# Neural-network predictions for possibly hypothetical materials

| crystal | space group | case | functional | result |
|---|---|---|---|---|
| Cl<sub>6</sub>HLa<sub>4</sub>O<sub>4</sub>Rb | C2/c, No. 15 | - | ML-r2SCAN+SOC | conduction spin splitting coefficient α 0.0000 eV Å |
| Pt<sub>5</sub>SeY<sub>3</sub> | I-4m2, No. 119 | - | ML-r2SCAN | net moment 0.000 μB per atom |
| Ca2In3As4Au | R-3m | at 300 K | ML-r2SCAN | lattice thermal conductivity (c) 1.06 W/(m K) |
| cubic ScPt(111)/cubic TiC(100) junction | - | - | ML-r2SCAN+rVV10 | shortest distance across 2.13 Å |
| Na2Li2Zr2Se3O3 | C2/m | - | ML-r2SCAN+SOC | conduction spin splitting 0.0 meV |
| AlInO<sub>3</sub>S<sub>3</sub>Sc<sub>2</sub> | Cmc2<sub>1</sub>, No. 36 | - | ML-r2SCAN+rVV10 shifted to the HSE06 gap | efficiency of an ideal solar cell 0.5 μm thick by direct absorption 1.1 % |
| Ba6Ca3Sm4Gd2O18 | R3m | - | ML-r2SCAN+U | electron mass (in the ab plane) 0.96 m_e |
| In<sub>2</sub>O<sub>6</sub>Sr<sub>3</sub> | Pbam, No. 55 | - | ML-r2SCAN+SOC | valence spin splitting coefficient α 0.0000 eV Å |
| CeCoKS<sub>3</sub> | Cmcm, No. 63 | - | ML-HSE06 | estimated least direct gap 1.70 eV |
| Cu<sub>2</sub>GePt | Imm2, No. 44 | - | ML-r2SCAN | interband ε2 (0.75 eV) 38.6 |
| BaO<sub>3</sub>Zr | Pm-3m, No. 221 | neutral missing oxygen atom (v<sub>O</sub>), O-rich | ML-r2SCAN | change of net moment 0.00 μB |
| C<sub>6</sub>H<sub>20</sub>TiNiO<sub>16</sub> | P-1, No. 2 | - | ML-r2SCAN+U+rVV10 shifted to the HSE06 gap | birefringence at long wavelengths 0.138 |